# Predictions of a model fitted to DFT for real and hypothetical materials

crystal & space group & functional & formation energy [eV/atom] \\
\hline
LiSiSe$_{2}$ & No. 55 & ML-DFT-HSE06 & -0.83 \\